Output of a DFT surrogate for materials that may not exist (not simulated directly):

- tetragonal HoLu2Co2Rh4 in P-4m2, tetragonal: ML-DFT-r2SCAN (remark: 4f levels left out) estimated band gap 0.00 eV
- LaMg9Rh2 in I41/amd: ML-DFT-HSE06 estimated band gap 0.00 eV
- a-SiO2/a-HfO2 interface with Ac–B oxide interlayer (cation ratio 75:25): ML-DFT-r2SCAN (remark: a learned potential made the glass; this method failed a lab check; the HfO2 is largely crystalline) threshold shift -0.541 V
- Sc5ZnBi3 in P63/mcm, (11-20) surface: ML-DFT-r2SCAN surface energy 0.94 J/m²
- cubic Ba8Lu3NbTa4O24 in Pm-3m, cubic: ML-DFT-r2SCAN shear modulus 94 GPa
- orthorhombic ZrSi(010) on a rhombohedral Bi(01-12) substrate: ML-r²SCAN+rVV10 (remark: this method failed a lab check) work of separation 1.11 J/m²
- rhombohedral CuSiAsS(0001) in R3m, rhombohedral, from the bulk band edges: ML-DFT-HSE06 ionization potential 4.59 eV
- cubic Ti3Te in Pm-3n, cubic, neutral Te monovacancy (V_Te), Te-rich: ML-DFT-r2SCAN formation energy 4.13 eV
- melt-quenched amorphous Se54Te24As22: ML-DFT-r2SCAN (remark: a learned potential made the glass) static dielectric constant 16.0
- monoclinic Ca2AgN in P21/m, monoclinic: ML-DFT-r2SCAN formation energy -0.67 eV per atom
- orthorhombic Ba2PdF6(100) on a Mn5Si3-type Y5Si3(10-10) substrate: ML-r²SCAN+rVV10 (remark: this method failed a lab check) work of separation 3.26 J/m²
- tetragonal SrZn2Ag(116) in I4/mmm, tetragonal: ML-DFT-PBEsol work function 3.03 eV